* monolayer HfS2 on NiAl(110): ML-r2SCAN+rVV10 with HSE06 band edges (remark: this method failed a lab check) electron barrier 0.31 eV
* 1L-GaS in contact with rhenium (0001): ML-r2SCAN+rVV10 with HSE06 band edges (remark: this method failed a lab check) electron barrier 0.67 eV